These calculated values have been blurred a little, so none is exact

Compound, System, Method, Remark, "Pairing energy ((Sn_{Hf}–Nᵢ)[-] formed from Sn_{Hf}[0] + Nᵢ[-], > 0 is attractive) [eV]"
monoclinic HfO₂, Sn-N pair (Sn_{Hf}–Nᵢ), approximate DFT-HSE06, N_i can rearrange into a lower defect, 0.24